Estimates for ideal, clean interfaces

{"compound": "Ag₃Sn(021) [Pmmn]/NbB(001) [Cmcm] interface", "method": "ML-r2SCAN+rVV10", "work of separation [J/m^2]": 2.59}
{"compound": "Lu(0001) [P6₃/mmc]/HfZrO₄(110) [P-1] [baddeleyite (110)] interface", "method": "ML-r2SCAN+rVV10", "remark": "this method failed a lab check: work of separation", "work of separation [J/m^2]": 2.32}
{"compound": "interface between Ba(110) and LiYF₄(112) (scheelite structure)", "method": "ML-r2SCAN+rVV10", "remark": "this method failed a lab check: a work of adhesion's change between two substrates", "work of separation [J/m^2]": 0.48}
{"compound": "V₂AlC(10-10) [P6₃/mmc]/Y₃Ge₅(010) [Fdd2] interface", "method": "ML-r2SCAN+rVV10", "work of separation [J/m^2]": 1.83}
{"compound": "La(0001) [P6₃/mmc]/ScPt(110) [Pm-3m] interface", "method": "ML-r2SCAN+rVV10", "work of separation [J/m^2]": 2.11}
{"compound": "PtIn₂(110) [Fm-3m]/BPO₄(100) [I-4] interface", "method": "ML-r2SCAN+rVV10", "remark": "this method failed a lab check: work of separation", "work of separation [J/m^2]": 0.4}
{"compound": "ZnSe(110) [F-43m]/P₂O₅(100) [Pnma] interface", "method": "ML-r2SCAN+rVV10", "work of separation [J/m^2]": 0.2}
{"compound": "Ta(110) [Im-3m]/Zn₃P₂(100) [P4₂/nmc] interface", "method": "ML-r2SCAN+rVV10", "remark": "this method failed a lab check: work of separation", "work of separation [J/m^2]": 3.2}
{"compound": "Ga(010) on TaN-ended Ta2N(10−11) (ε-Fe2N structure)", "method": "ML-r2SCAN+rVV10", "remark": "this method has passed no lab check, and failed one on pairs that react", "work of separation [J/m^2]": 2.31}
{"compound": "Pm-3m YAg(110) on R-3m NaN3(01-12)", "method": "ML-r2SCAN+rVV10", "remark": "this method failed a lab check: work of separation", "work of separation [J/m^2]": 0.68}
{"compound": "VTc(100) [Pm-3m]/AuI(001) [P4₂/ncm] interface", "method": "ML-r2SCAN+rVV10", "remark": "this method failed a lab check: work of separation", "work of separation [J/m^2]": 1.47}
{"compound": "Sr₂Ru₃O₁₀(100) [C2/m]/TaSi₂(0001) [P6₄22] interface", "method": "ML-r2SCAN+rVV10", "work of separation [J/m^2]": 2.6}
{"compound": "ThRh₃(110) [Pm-3m]/BaTiO₃(100) [P4mm] interface", "method": "ML-r2SCAN+rVV10", "remark": "this method failed a lab check: work of separation", "work of separation [J/m^2]": 2.47}
{"compound": "Ni₃P(101) [I-4]/PrH₂(110) [Fm-3m] interface", "method": "ML-r2SCAN+rVV10", "work of separation [J/m^2]": 2.41}
{"compound": "Fm-3m Pt(111) on Pm-3m YZn(100)", "method": "ML-r2SCAN+rVV10", "work of separation [J/m^2]": 5.03}
{"compound": "PdHg(111) [P4/mmm]/SiC(100) [F-43m] interface", "method": "ML-r2SCAN+rVV10", "remark": "this method failed a lab check: work of separation", "work of separation [J/m^2]": 3.8}
{"compound": "Zr₅Te₆(11-20) [P-3m1]/W(100) [Im-3m] interface", "method": "ML-r2SCAN+rVV10", "work of separation [J/m^2]": 3.44}
{"compound": "NdCd(100) [Pm-3m]/Ga₂AsP(001) [P-4m2] [zincblende (100)] interface", "method": "ML-r2SCAN+rVV10", "remark": "this method failed a lab check: work of separation", "work of separation [J/m^2]": 2.87}
{"compound": "Cr₃C₂(001) [Pnma]/Lu(10-10) [P6₃/mmc] interface", "method": "ML-r2SCAN+rVV10", "work of separation [J/m^2]": 4.14}
{"compound": "P63/mmc AlTi4N3(0001) on P-3m1 BaMg2Sb2(0001)", "method": "ML-r2SCAN+rVV10", "remark": "this method failed a lab check: work of separation", "work of separation [J/m^2]": 2.16}
{"compound": "NaBiO₃(0001) [R-3]/K₂SO₄(100) [Pnma] interface", "method": "ML-r2SCAN+rVV10", "work of separation [J/m^2]": 0.57}
{"compound": "Pt₃Si(10-1) [C2/m]/BiNbO₄(010) [Pnna] interface", "method": "ML-r2SCAN+rVV10", "remark": "this method failed a lab check: work of separation", "work of separation [J/m^2]": 1.15}
{"compound": "LaOF(001) [P4/nmm]/K₂Te(111) [Fm-3m] interface", "method": "ML-r2SCAN+rVV10", "work of separation [J/m^2]": 0.37}
{"compound": "PdGa(100) [P2₁3]/BaAgSb(10-10) [P6₃/mmc] interface", "method": "ML-r2SCAN+rVV10", "remark": "this method failed a lab check: work of separation", "work of separation [J/m^2]": 1.2}